Estimated by a model fitted to DFT

{"compound": "antiferrodistortive SrTiO3", "system": "nearest-neighbour pair of the Fe_Ti substitutional defect and a single Sr vacancy", "method": "ML-predicted HSE06", "remark": "shallow levels aren't counted", "+1/-1 level, VBM-referenced [eV]": 0.69}
{"compound": "YF3", "space_group": "Pnma", "system": "B in interstitial configuration [-1], orthorhombic", "method": "ML-r2SCAN", "long-range migration barrier [eV]": 1.23}